- ordered SiAs0.5P0.5 (R3m, no. 160): ML-r²SCAN+rVV10 gap slope with pressure -229 meV/GPa